{"formula": "Ba₄N₂Se", "sg": "R3̄m, No. 166", "xc": "ML-r²SCAN", "ω_LO,max [cm^-1]": 387}
{"formula": "junction between CdSe and Zn₀.₂₅Cd₀.₃₁₂₅Mg₀.₄₃₇₅S₀.₇₅Se₀.₂₅ on a (001) CdTe substrate", "xc": "ML-HSE06 + SOC", "predicted energy gap of CdSe [eV]": 0.90}